ML-r²SCAN+rVV10 gives MgGe2S4 (space group I-4) an average lattice thermal conductivity κ_L at 300 K without isotope scattering (Boltzmann transport equation, r2SCAN) of 3.7 W/m·K.
ML-r²SCAN gives sodium niobium telluride (Na3NbTe4) (space group P-43m) an average lattice thermal conductivity κ_L at 300 K without isotope scattering (Boltzmann transport equation, r2SCAN) of 0.44 W/m·K.